ML estimates for known or invented materials (not first-principles results):

Formula; Functional; Remark; Predicted optical band gap (Tauc) [eV]
(Ta2O5)0.602(La2O3)0.185(HfO2)0.148(Bi2O3)0.065 glass; ML-r²SCAN with HSE06's shift; "a learned potential made the glass; this method failed a lab check"; 4.66
(ZrO2)0.54(HfO2)0.31(BaO)0.15 glass; ML-r²SCAN with HSE06's shift; "a learned potential made the glass; this method failed a lab check"; 5.26
amorphous Sb69S31; ML-r²SCAN with HSE06's shift; "a learned potential made the glass; this method failed a lab check"; 0.42
(SrO)0.55(TeO2)0.45 glass; ML-r²SCAN with HSE06's shift; "a learned potential made the glass; this method failed a lab check"; 3.81